Surrogate-model predictions for known or invented materials.

Formula, Functional, Free energy of segregation to grain boundaries [eV]
nickel containing dissolved silicon at 450 kelvin, ML-DFT-r2SCAN, -0.42
rhodium containing dissolved fluorine at 500 kelvin, ML-DFT-r2SCAN, -1.42
silver containing dissolved bromine at 600 kelvin, ML-DFT-r2SCAN, -0.53
aluminum containing dissolved ruthenium at 550 kelvin, ML-DFT-r2SCAN, -0.48
silver containing dissolved chromium at 600 kelvin, ML-DFT-r2SCAN, -0.04
ruthenium containing dissolved iridium at 400 kelvin, ML-DFT-r2SCAN, -0.18
palladium containing dissolved fluorine at 600 kelvin, ML-DFT-r2SCAN, -0.70
C in hcp Co at 650 K, ML-DFT-r2SCAN, -0.55
titanium containing dissolved sulfur at 650 kelvin, ML-DFT-r2SCAN, -0.49
molybdenum containing dissolved iron at 650 kelvin, ML-DFT-r2SCAN, -0.63
As in Ni at 650 K, ML-DFT-r2SCAN, -0.63
H in Au at 600 K, ML-DFT-r2SCAN, -0.13